LaPuO5 (space group C2/c) by ML-r2SCAN -> average electron effective mass 4.8 mₑ
Ag2PbSn2Br8 (space group Pnn2) by ML-r2SCAN+rVV10, without spin-orbit coupling, over all directions -> average electron effective mass 0.78 mₑ
NaCoPO4 (space group P21/c) by ML-r2SCAN+U -> average electron effective mass 24.2 mₑ
Ba3ZnMoIrO9 (space group P21/c) by ML-r2SCAN -> average electron effective mass 8.5 mₑ